Note: every value here is a machine-learned estimate of the named method's result; none was calculated or measured. Some random noise has been added.

The ML-estimated HSE value of the binding energy (drop in energy from two distant neutral defects to one neutral pair) for magnesium occupying one Mo site as a nearest neighbour of bismuth substituting for Se in ML MoSe2 is 1.5 eV.
For Cl on O's site next to Hf on Ti's site in anatase TiO2 (I41/amd), ML-estimated HSE gives the binding energy Eb (neutral defects, positive = bound) as 1.0 eV.
For Ca_Si–O_Si in zinc blende SiGe (ordered alloy structure), ML-estimated HSE gives the complex binding energy for neutral pair from neutral constituents (isolated defects minus complex) as about 2.59 eV.
For the (Zn_i + V_N) complex in sinoite (disilicon dinitride oxide), the ML-estimated HSE binding energy E_b (neutral defects, energy cost of separating the pair) is 3.5 eV.
In the ML-estimated r²SCAN description of phosphorus on the Si sublattice located at the SiGe(001)/TaSn2 boundary (remark: an idealized interface), the interface segregation energy (lowest-energy interface site minus semiconductor bulk site) is -0.6 eV.
This section concerns the F–Mg complex (F_Ge–Mg_Ge) in Ge, whose binding energy (positive if they attract) (between neutral defects) in ML-estimated HSE is about 2.6 eV.
Applied to Zn at an interstitial site paired with Si-site vanadium in zinc-blende SiGe (an ordered alloy), ML-estimated HSE gives the E_bind for neutral defects (positive = bound) as 2.68 eV.
What does ML-estimated HSE give for the binding energy (positive if they attract) (between neutral defects) of S-site Si paired with a B interstitial in zinc blende ZnS (F-43m, no. 216)? about 4.61 eV.
The ML-estimated HSE vacancy-dopant cluster binding energy (amount by which the neutral cluster lies below all its isolated neutral parts) for a complex of one vacancy and two Bi and two P on adjoining lattice sites in germanium is 5.9 eV.
Going by ML-estimated r²SCAN, the minimum segregation energy (interface minus semiconductor interior, at the most favourable site) for the nickel interstitial at the plane of contact between Rh2Si (Co2Si type) and Si(111) (remark: an idealized interface) should be about -2.2 eV.
What does ML-estimated HSE give for the binding energy (neutral defects, positive if bound) of scandium in an interstitial position complexed with titanium in an interstitial position in β-Si₃N₄ (P6₃/m)? 0.9 eV.
